Machine-learning estimates, not calculations

## rutile TiO2, Sn on the Ti site beside Fe on the Ti site
ML-predicted HSE06 results
binding energy (attraction positive) for Fe_Ti(+1) + Sn_Ti(0) → Fe_Ti–Sn_Ti(+1): 0.01 eV

## bixbyite In2O3, Ti substituting for In beside Cu in place of one In atom
surrogate HSE06 results
remark: shallow levels aren't counted
transition level above valence band (+2/+1): 0.18 eV

## rhombohedral perovskite LaAlO3, complex of one Cu atom in place of a host La atom and the Sc-on-La substitution at nearest-neighbour separation
ML-HSE06 results
remark: shallow levels aren't counted
energy of the 0/-1 transition above the valence band top: 1.01 eV

## silicon, substitutional Sr on the Si site and the Si interstitial side by side
surrogate HSE06 results
fixed-charge binding energy for Sr_Si(0) + Si_i(+1) → Sr_Si–Si_i(+1): 2.63 eV

## baddeleyite (ZrO2), complex of Sr on the Zr site and W replacing a Zr atom
ML-HSE06 results
remark: shallow levels aren't counted
transition level above valence band (-2/-3): 5.2 eV

## theta-Al2O3, complex of a Cl atom occupying an O site and Sn in place of one Al atom
ML-estimated HSE06 results
remark: shallow levels aren't counted
CBM-referenced depth of ε(+2/0): 2.35 eV

## YOF (R-3m), B migration by the vacancy mechanism, rhombohedral, on Y's site, paired with a vacancy of Y, charge -3
surrogate r2SCAN results
migration barrier: 2.43 eV

## wurtzite GaN, Y-on-Ga substitution directly beside an interstitial Ni atom
estimated HSE06 results
charge-neutral pair binding energy: 0.21 eV

## AlAs (F-43m), ruthenium migration by the interstitial mechanism, zinc-blende, charge +1
ML-predicted r2SCAN results
migration enthalpy: 0.86 eV

## monoclinic HfO2 (P21/c), Se_O-Ta_Hf complex
ML-predicted HSE06 results
binding energy (positive if they attract) (Se_O(-1) + Ta_Hf(-1) → Se_O–Ta_Hf(-2)): 0.71 eV

## SiC (F-43m), Ti(i) in the +2 charge state, 3C
ML-estimated r2SCAN results
migration barrier: 2.43 eV

## β-Ga2O3, zirconium atom occupying a gallium site beside substitutional potassium on the gallium sublattice
estimated HSE06 results
fixed-charge binding energy for K_Ga(-1) + Zr_Ga(+1) → K_Ga–Zr_Ga(0): 0.6 eV

## HfZrO4 (Pc), Co atom at an interstitial site beside N replacing an O atom, an ordered alloy
ML-estimated HSE06 results
defect-pair binding energy for N_O(-1) + Co_i(-1) + e⁻ → N_O–Co_i(-3): 0.2 eV

## diamond-cubic Ge, Te on Ge's site next to interstitial Li
ML-estimated HSE06 results
remark: shallow levels aren't counted
ε(+3/+1) above the valence band maximum: 0.44 eV

## diamond (C), H_i defect with one Co atom in an interstitial position as its nearest neighbour
ML-predicted HSE06 results
fixed-charge binding energy for Co_i(+1) + H_i(0) → Co_i–H_i(+1): 0.78 eV

## zinc-blende GaAs, Be_Ga-Na_Ga complex
surrogate HSE06 results
binding energy (positive if they attract) (Fermi level at the valence band's top): 0.4 eV